Estimated by a model fitted to DFT

Formula, Theory, Remark, Result
osmium monosilicide (110) [P2_13]/arsenic trisulfide (010) [P2_1/c] interface, ML-r2SCAN+rVV10, -, separation work 0.98 J/m²
LaZn(110) [Pm-3m]/yttrium orthoaluminate (100) [Pnma] interface, ML-r2SCAN+rVV10, this method failed a lab check: work of separation, separation work 1.89 J/m²
V2GaC(0001) [P6_3/mmc]/magnesium orthogermanate (111) [Fd-3m] interface, ML-r2SCAN+rVV10, this method failed a lab check: work of separation, separation work 3.54 J/m²
Ti2Se(010) [Pnnm]/molybdenum diphosphide (010) [Cmc2_1] interface, ML-r2SCAN+rVV10, -, separation work 2.39 J/m²
P21/m ZrTe3(001) on Fd-3m MgAl2O4(110), ML-r2SCAN+rVV10, this method failed a lab check: work of separation, separation work 0.41 J/m²
cerium(001)/alumina(01−12) (corundum type), ML-r2SCAN+rVV10, this method failed a lab check: a work of adhesion's change between two substrates, ideal work of separation (W_sep) 1.77 J/m²
P63/mmc Lu(0001) on I4/mmm Ba4As2O(101), ML-r2SCAN+rVV10, this method failed a lab check: work of separation, separation work 1.2 J/m²
Ir2Si(001) [Pnma]/CuAu(001) [P4/mmm] interface, ML-r2SCAN+rVV10, -, separation work 3.75 J/m²